Neural-network predictions for real and hypothetical materials (not simulated directly)

amorphous SiO2/HfO2 with an oxide layer of 75% Cs and 25% Nd
functional: ML-r2SCAN meta-GGA
remark: a learned potential made the glass; this method failed a lab check; the HfO2 is largely crystalline
ΔVT: -1.832 V

GaGeSe (2L)
functional: ML-r2SCAN+rVV10
remark: this method failed a lab check
interlayer separation energy: 0.251 J/m^2

Zn (Fm-3m), dilute As solute
functional: ML-r2SCAN meta-GGA
enthalpy of solution from the pure element: 0.72 eV

SrTe (100) covered by Lu (0001)
functional: ML-r2SCAN+rVV10
remark: this method failed a lab check
work of interfacial separation: 0.94 J/m^2

CaGe2 (P-42m, tetragonal), (001) facet
functional: ML-r2SCAN meta-GGA
E_vac − E_VBM: 3.65 eV

TaSe2–monolayer TiS3 interface
functional: ML-r2SCAN+rVV10
unrelaxed interfacial cleavage energy: 0.29 J/m^2

Co (10-10)–monolayer h-BN interface
functional: ML-r2SCAN+rVV10
unrelaxed interfacial cleavage energy: 0.53 J/m^2

junction between In0.5Al0.5As0.5625P0.4375 and InAs1−xPx (x = 0.5), coherently strained to (001)-oriented AlAs0.25Sb0.75
functional: ML-HSE06 + SOC
remark: this method failed a lab check
conduction band offset of InAs0.5P0.5 with respect to In0.5Al0.5As0.5625P0.4375: -0.58 eV

ordered PtSn0.5Si0.5Se (P2_1, monoclinic)
functional: ML-r2SCAN+rVV10
E_f: -0.66 eV per atom

amorphous InSbSe (atomic ratio In:Sb:Se = 9:4:87)
functional: ML-r2SCAN meta-GGA
remark: a learned potential made the glass
static dielectric constant ε0: 12.6

RhIn on AlGaN2(0001)
functional: ML-r2SCAN with HSE06 band edges
remark: this method failed a lab check
electron Schottky barrier: 1.55 eV

La7Mg3Rh2 (Cm, monoclinic)
functional: ML-r2SCAN meta-GGA
predicted band gap: 0.00 eV